These calculated values have been blurred a little, so none is exact

formula & symmetry & case & functional & remark & result \\
\hline
monoclinic HfO2 & - & substitutional C on the O site next to substitutional Ti on the Hf site (C_O–Ti_Hf) & approximate HSE & - & transition level ε(2+/2−) measured down from the CBM 2.29 eV \\
α-Al2O3 & - & substitutional Hf on the Al site next to substitutional Y on the Al site (Hf_Al–Y_Al) & approximate HSE & some electrons of Hf_Al–Y_Al(-3) may be the host's own; some electrons of Hf_Al(-2) may be the host's own & binding energy (energy cost of separating the pair) for (Hf_Al-Y_Al)³⁻ from Hf_Al²⁻ + Y_Al⁰ + e⁻ 1.34 eV \\
wurtzite GaN & P63mc & substitutional Be on the Ga site next to substitutional Cd on the Ga site (Be_Ga–Cd_Ga) & approximate HSE & - & transition level ε(−/2−) measured from the VBM 1.26 eV \\
low quartz (SiO2) & - & substitutional Mg on the Si site next to an O vacancy (Mg_Si–V_O) & approximate HSE & - & transition level ε(+/0) measured from the VBM 1.54 eV \\